## SrPtCu4 (space group P-6m2)
ML-r²SCAN results
bulk modulus: 111 GPa

## MgMoN2(10-12)/Dy(0001) interface, fit 3
ML-r²SCAN+rVV10 results
remark: this method failed a lab check
work of separation: 3.28 J/m²

## monolayer WSSe (Se side down) on Ti3C2Cl2
ML-r²SCAN+rVV10 results
unrelaxed work of separation: 0.29 J/m²

## glassy 71.2Al2O3·19.8SnO2·9Ta2O5
ML-r²SCAN+rVV10 results
remark: a learned potential made the glass
formation energy: -3.00 eV/atom

## Ta10Zr (space group C2/m), (51-1)-oriented surface
ML-r²SCAN results
work function: 4.75 eV

## LaCu4As2 (space group R-3m)
ML-r²SCAN+rVV10 results
bulk modulus: 109 GPa

## Pt2Hg5 (space group P-6m2)
ML-r²SCAN results
plasma frequency: 5.17 eV

## amorphous SiO2–HfO2 dielectric stack incorporating a layer of Ge–Nb–O with cation fractions of 75% Ge and 25% Nb
ML-r²SCAN results
remark: a learned potential made the glass; this method failed a lab check; the HfO2 is largely crystalline
threshold shift: -0.105 V

## PbTiO3 (space group P4mm), titanium self-interstitial
ML-r²SCAN with HSE06 band edges results
remark: further charges may be stable
transition level above valence band (+1/0): 2.85 eV

## CuTe(001)/MnS(100) contact
ML-r²SCAN+rVV10 with HSE06 band edges results
remark: this method failed a lab check
electron barrier: 2.24 eV

## Cu2Ru2O5 (space group Pna21), (320)-oriented surface
ML-r²SCAN results
work function: 5.14 eV

## a-HfSiO4 with an AlIn metal gate
ML-r²SCAN results
remark: a learned potential made the glass; this method failed a lab check
effective work function: 4.05 eV

## ZrTiMnAl3 (space group P63mc)
ML-r²SCAN results
resistivity at 300 K: 73 μΩ cm

## GaAlAs2 (space group I-42d), nitrogen atom occupying an arsenic lattice site
ML-HSE results
remark: further charges may be stable
transition level above valence band (0/-1): 1.83 eV

## amorphous Nb33La26W25Si16 oxide
ML-r²SCAN with HSE06's shift results
remark: a learned potential made the glass; this method failed a lab check
estimated Tauc gap: 4.37 eV

## amorphous Si65Ca35 oxynitride with 33% N
ML-r²SCAN+rVV10 results
remark: a learned potential made the glass
formation energy: -2.49 eV/atom

## RaCaO2 (space group Pnma), vacancy on the radium sublattice, Δμ at the growth limit of lowest defect ΔH_f
ML-r²SCAN with HSE06 band edges results
remark: further charges may be stable
formation energy with Fermi level in mid gap: 0.25 eV

## Ag2CuCr4O14·2H2O (space group P-1)
ML-r²SCAN+U results
remark: without LO-TO splitting
top optical phonon: 3481 cm⁻¹

## P63/mmc Nd(0001) on P42/mnm IrO2(101)
ML-r²SCAN+rVV10 results
remark: this method failed a lab check
work of separation: 5.19 J/m²

## CaSnO3–YScO3 heterointerface (substrate: CaSnO3(001))
an ML model of a dielectric-dependent hybrid with spin–orbit coupling results
remark: this method failed a lab check
electron barrier from the first layer into the second: 2.62 eV

## LiC2 (space group P6/mmm), (21-31)-oriented surface
ML-r²SCAN results
surface energy: 0.58 J/m²

## SnS2 monolayer/Fe(100)
ML-r²SCAN+rVV10 results
unrelaxed work of separation: 6.15 J/m²

## YMg2VN4 (space group P3121)
ML-GGA-PBEsol results
bulk modulus: 129 GPa

## Cu3IrO5 (space group P63/mmc)
ML-GGA-PBEsol results
estimated band gap: 0.00 eV